Approximate values: calculated results with some random noise added.

Going by approximate r²SCAN+rVV10 with HSE06 band edges, the conduction-band offset (MgSe minus ZnSnSb2) for MgSe(100) on ZnSnSb2(100) should be 0.96 eV.
In the approximate r²SCAN+rVV10 with HSE06 band edges description of BeTe(110) on monoclinic Al2O3(100), the conduction-band offset (BeTe minus Al2O3) is about -2.28 eV.
The conduction-band offset (SrHfO3 minus InSb) obtained with approximate r²SCAN+rVV10 with HSE06 band edges for SrHfO3(001) on InSb(110) is about 2.12 eV.
The approximate r²SCAN+rVV10 with HSE06 band edges data give the conduction-band offset (LaYO3 minus HoNiSb) for LaYO3(001) on HoNiSb(110) (remark: 4f levels left out) as about 2.03 eV.
Result for LaN(100) on TiO2(112) (I41/amd), approximate r²SCAN+rVV10 with HSE06 band edges level, conduction-band offset (LaN minus TiO2): about -0.17 eV.
For reference, the approximate r²SCAN+rVV10 with HSE06 band edges conduction-band offset (Bi2OS2 minus WSe2) for P4/nmm Bi2OS2(001) on P63/mmc WSe2(0001) is about -1.2 eV.
Turning to I-42d MgGeP2(110) on P21/c Sr2B2O5(001), the approximate r²SCAN+rVV10 with HSE06 band edges conduction-band offset (MgGeP2 minus Sr2B2O5) amounts to about -0.3 eV.
For reference, the approximate r²SCAN+rVV10 with HSE06 band edges conduction-band offset (MgWO4 minus Ge2ON2) for MgWO4(010) on Ge2ON2(010) is about -1.23 eV.
With the approximate r²SCAN+rVV10 with HSE06 band edges functional, the conduction-band offset (GeO2 minus BaNiO3) for trigonal GeO2(10-10) on BaNiO3(10-10) works out to 1.34 eV.
In the approximate r²SCAN+rVV10 with HSE06 band edges description of BaAgSb(0001) on AlAs(111)A, the conduction-band offset (BaAgSb minus AlAs) is about -0.25 eV.
Entry for SiGe(110) on Sr3Sn2O7(100): approximate r²SCAN+rVV10 with HSE06 band edges conduction-band offset (SiGe minus Sr3Sn2O7) = about -0.05 eV.
Question: For Ba3W2O9(11-23) on NaMgF3(001), what is the conduction-band offset (Ba3W2O9 minus NaMgF3) in approximate r²SCAN+rVV10 with HSE06 band edges? Answer: -2.15 eV.
If you need the conduction-band offset (BaTe3 minus K2Se) for P-421m BaTe3(101) on Fm-3m K2Se(111), approximate r²SCAN+rVV10 with HSE06 band edges gives -1.6 eV.
We report the approximate r²SCAN+rVV10 with HSE06 band edges conduction-band offset (Sc2Te3 minus RbLaS2) for Sc2Te3(001) on RbLaS2(10-14) as about -1.52 eV.
The approximate r²SCAN+rVV10 with HSE06 band edges value of the conduction-band offset (MgWO4 minus HfO2) for MgWO4(11-1) on monoclinic HfO2(11-1) is -1.52 eV.
For the conduction-band offset (LiAlGe minus SrMg2Bi2) of LiAlGe(110) on SrMg2Bi2(0001), approximate r²SCAN+rVV10 with HSE06 band edges yields -0.40 eV.
With the approximate r²SCAN+rVV10 with HSE06 band edges functional, the conduction-band offset (Ba2TiO4 minus ZrO2) for Ba2TiO4(10-1) on ferroelectric orthorhombic ZrO2(110) works out to about 0.43 eV.
